Output of a DFT surrogate for materials that may not exist (not calculations):

bilayer Ti₂PTe₂ | ML-r2SCAN+rVV10 (remark: this method failed a lab check) | separation work: 0.37 J/m²
bilayer TaNi₂Se₂ | ML-r2SCAN+rVV10 (remark: this method failed a lab check) | separation work: 0.37 J/m²
bilayer PdS₂ | ML-r2SCAN+rVV10 (remark: this method failed a lab check) | separation work: 0.40 J/m²
bilayer HfCPH3O3 | ML-r2SCAN+rVV10 (remark: this method failed a lab check) | separation work: 0.27 J/m²
bilayer FeBi₂Se₄ | ML-r2SCAN+rVV10 (remark: this method failed a lab check) | separation work: 0.30 J/m²
bilayer ZrSiTe₄ | ML-r2SCAN+rVV10 (remark: this method failed a lab check) | separation work: 0.34 J/m²
bilayer NiGa₂Se₄ | ML-r2SCAN+rVV10 (remark: this method failed a lab check) | separation work: 0.27 J/m²
bilayer LiAlAs₂S₆ | ML-r2SCAN+rVV10 (remark: this method failed a lab check) | separation work: 0.24 J/m²
bilayer GeBi2Se4 | ML-r2SCAN+rVV10 (remark: this method failed a lab check) | separation work: 0.30 J/m²
bilayer Ca3Cu2O4I2 | ML-r2SCAN+rVV10 (remark: this method failed a lab check) | separation work: 0.28 J/m²
P₂S₃ homobilayer (parent space group 2) | ML-r2SCAN+rVV10 (remark: this method failed a lab check) | separation work: 0.23 J/m²
bilayer Ta2Ni3Te5 | ML-r2SCAN+rVV10 (remark: this method failed a lab check) | separation work: 0.35 J/m²
bilayer NaIO₂F₄ | ML-r2SCAN+rVV10 (remark: this method failed a lab check) | separation work: 0.29 J/m²
bilayer NaCr₂O₂Br₆ | ML-r2SCAN+rVV10 (remark: this method failed a lab check) | separation work: 0.25 J/m²
bilayer CrCuAs₂S₆ | ML-r2SCAN+rVV10 (remark: this method failed a lab check) | separation work: 0.29 J/m²
bilayer TiGeSe | ML-r2SCAN+rVV10 (remark: this method failed a lab check) | separation work: 0.47 J/m²